Surrogate-model predictions

compound	theory	separation work [J m⁻²]
R-3m PtTe(0001) on Pnma Pt2Ge3(001)	surrogate r2SCAN+rVV10	0.93